Predictions of a model fitted to DFT for materials that may not exist

We ran ML-HSE06+SOC on In0.25Al0.4375Ga0.3125As/Hg0.5625Mg0.4375S on InP(001) (remark: this method failed a lab check) and found that its E$_{v}$(In$_{0.25}$Al$_{0.4375}$Ga$_{0.3125}$As) - E$_{v}$(Hg$_{0.5625}$Mg$_{0.4375}$S) is 1.02 eV.
We ran ML-HSE06+SOC on the GaAsSb (Sb fraction 0.4375)–Al$_{0.3125}$Ga$_{0.6875}$As$_{0.4375}$Sb$_{0.5625}$ heterointerface, coherently strained to (110)-oriented GaAs (remark: this method failed a lab check) and found that its E$_{v}$(GaAs$_{0.5625}$Sb$_{0.4375}$) - E$_{v}$(Al$_{0.3125}$Ga$_{0.6875}$As$_{0.4375}$Sb$_{0.5625}$) is 0.00 eV.